Estimated by a model fitted to DFT

With estimated r2SCAN+rVV10, we obtain for P63/mmc Ru(0001) on I-42m V3S(100) a work of separation (WoS) of 4.28 J/m^2. Calculations on the BaNb4O6(001)/Cu3TaSe4(100) interface with estimated r2SCAN+rVV10 (remark: this method failed a lab check: work of separation) yield a work of separation (WoS) of 1.24 J/m^2.